About these data: all values are estimated by a machine-learned model of the named method and are neither calculated nor measured. Some random noise has been added.

In the estimated HSE06 description of N occupying one Si site paired with one Nb atom in an interstitial position at nearest-neighbour distance in SiGe, ordered as zinc blende (the real alloy is random), the pair dissociation energy (energy needed to split the neutral pair into isolated neutral defects) is about 2.41 eV.
For a system consisting of Te at a site normally held by Si at the buried interface of amorphous Sc0.6La0.4O1.5-covered Si(001) (remark: an idealized interface; a learned potential made the glass), the estimated r2SCAN bulk-to-interface segregation energy is about -0.9 eV.
Applied to an interstitial Zr atom attached to a vacancy with one C on neighbouring lattice sites in Ge (Fd-3m) (remark: all defects neutral), estimated HSE06 gives the interstitial-to-cluster binding energy as about 4.46 eV.
The entry for one S atom in an interstitial position sitting between the Ta2C (relaxed from COD 8101059) film and the Si(001) surface (remark: an idealized interface) records the estimated r2SCAN segregation energy (dopant energy at the best interface site minus that inside the semiconductor) as -3.0 eV.
Note that the estimated HSE06 sequential binding energy (energy with which the preformed neutral cluster holds one further neutral interstitial) for a complex of one vacancy and two Sn on adjoining lattice sites in silicon after capturing an extra Mn atom between lattice sites is 2.2 eV.
The estimated r2SCAN data give the solute segregation energy (energy with the dopant at its preferred interface site less that with it in the semiconductor) for a substitutional Al atom at the junction of CaSi and Ge(110) (remark: an idealized interface) as 0.0 eV.
For a single Sb atom replacing Si placed at the CoSi2-on-Si(111) interface (remark: an idealized interface), we find the estimated r2SCAN dopant segregation energy (positive if the dopant prefers the semiconductor interior to every interface site) to be -0.7 eV.
Next is the As-on-O substitution adjacent to one H atom in place of a host O atom in ZnO (remark: all defects neutral), where estimated HSE06 puts the binding energy at 0.4 eV.
The value we adopt for the estimated r2SCAN interfacial work of separation (both surfaces relaxed, impurity retained by the one that binds it more strongly) of the interface between Ni(111) and ZrO2(001) (baddeleyite structure) containing O at 6.2 atoms per nm² (remark: not checked against measurements) is 1.0 J/m².
According to estimated r2SCAN, the work of separation (relaxed, with the impurity staying on whichever surface gives the lower energy) for TiN(001) on MnP-type NiGe(210) with 9.0 atoms of F per square nanometre where the two meet (remark: not checked against measurements) equals 0.3 J/m2.
The estimated HSE06 pair dissociation energy (energy needed to split the neutral pair into isolated neutral defects) for one Br atom in place of a host O atom as a nearest neighbour of the Al_i defect in bixbyite In2O3 is -1.3 eV.
Density functional theory with estimated r2SCAN puts the interfacial work of separation for a film of Pt(111) on ZrO2(210) (polar orthorhombic hafnia structure) with 1.4e15 atoms/cm² of B at the interface (remark: not checked against measurements) at 1.62 J/m2.
Modelling C on a host lattice site at the interface that Si(001) forms with amorphous Ta0.6Si0.4O2.3 (remark: an idealized interface; a learned potential made the glass) with estimated r2SCAN, one finds that the segregation energy (dopant energy at the best interface site minus that inside the semiconductor) is -1.0 eV.
Estimated HSE06 puts the binding energy (neutral pair relative to its separate neutral parts, positive if bound) for the Zn-on-Si substitution with a substitutional Cu atom as its nearest neighbour in Si (Fd-3m) at 1.2 eV.
Entry for interstitial Hf added to the Zn4V complex in Ge (Fd-3m) (remark: all defects neutral): estimated HSE06 binding energy of the added interstitial = 2.0 eV.
With the estimated HSE06 functional, the pairing energy (isolated neutral defects minus neutral pair, positive if bound) for the nearest-neighbour pair of one La atom in place of a host Si atom and one Au atom in place of a host Si atom in silicon works out to about 1.4 eV.
The neutral-state binding energy obtained with estimated HSE06 for HfSiO4 with Sn on the Hf sublattice sitting right next to the Au-on-Hf substitution is 0.6 eV.
The table lists the estimated r2SCAN dopant segregation energy (best interface site relative to the semiconductor interior, negative if the interface is preferred) for the Pd_i defect located at the Si(111)/ScSi boundary (remark: an idealized interface) as -1.4 eV.
